Rough figures, taken from calculations and perturbed at random.

Approximate r2SCAN (Ansatz, relaxing) | a Σ5(310) grain boundary in Cu with C in hole 1 and C in hole 3 and C for its roomy atom, in a 2-fold cell | average segregation energy per defect | about -1.21 eV
Q: What is the approximate HSE06 (VASP, on a learned potential's structure, mesh ang: 24) average segregation energy per defect for the Ru (10-13) GB decorated with C on the dilated substitutional site? A: about 1.56 eV.
The short answer is that the approximate r2SCAN (VASP, on a learned potential's structure, coarse mesh) average segregation energy per defect for a (11-21) grain boundary in Ru with O in hole 1 and C in hole 3 is about -0.27 eV.
In the approximate DFT (r2SCAN) description of Cu Σ11(332) GB + C_i (site 1) + O_Cu (loose site), the average segregation energy per defect is about -0.47 eV.
Next is the Ru (10-12) grain boundary with S at interstitial site 2, where approximate DFT (r2SCAN) puts the average segregation energy per defect at -1.76 eV.
Note that the approximate DFT (r2SCAN) average segregation energy per defect for a (10-11) ruthenium grain boundary modeled in a 4-fold cell containing O interstitials in voids 2 and 3 and a substitutional O atom on the compressed lattice site is -0.75 eV.
Our approximate LDA (VASP, on a learned potential's structure, mesh ang: 32) estimate of the average segregation energy per defect for the Σ19(331) Cu GB (variant 2) with O_i at site 1 is -1.00 eV.
If approximate DFT (r2SCAN) is used for a Σ = 9 (114) CSL boundary in tungsten with the atom at the expanded site replaced by chlorine, the resulting average segregation energy per defect is -2.60 eV.
Property: average segregation energy per defect; system: a Σ13(510) grain boundary in Mo with C in hole 1 and C for its tight atom; approximate r2SCAN (Ansatz, on a learned potential's structure, coarse mesh) value: about -1.3 eV.
Approximate r2SCAN (Ansatz, on a learned potential's structure, mesh ang: 24) puts the average segregation energy per defect for a Σ5(310) grain boundary in Mo with O for its tight atom at about -2.26 eV.
The approximate r2SCAN (Ansatz, relaxing) number for the average segregation energy per defect of the Cu Σ9(221) GB with two O interstitials (sites 1 and 2) and one substitutional O atom (compressed site) is about -0.68 eV.
In the case of a Σ7(123) Mo GB whose interstitial site 1 is occupied by S, the average segregation energy per defect from approximate LDA (VASP, on a learned potential's structure, mesh ang: 32) is -2.45 eV.
The average segregation energy per defect that approximate DFT (r2SCAN) assigns to a (20-23) grain boundary in Ru with C in hole 2 and S for its tight atom is -1.4 eV.
For the average segregation energy per defect of the Rh Σ11(113) grain boundary with H at interstitial site 1, approximate r2SCAN (VASP, on a learned potential's structure, cutoff ev: 450, mesh ang: 32, semicore: True) yields -0.4 eV.
The average segregation energy per defect that approximate LDA (VASP, on a learned potential's structure) assigns to the Ru (20-21) grain boundary with S at interstitial site 1 is about -1.0 eV.
Using approximate DFT (r2SCAN), we find that the average segregation energy per defect for a Σ19(116) boundary in rhodium with H and S segregated to interstitial positions 1 and 3, respectively, and host atoms replaced by H at the large-volume site and P at the small-volume site is -0.1 eV.
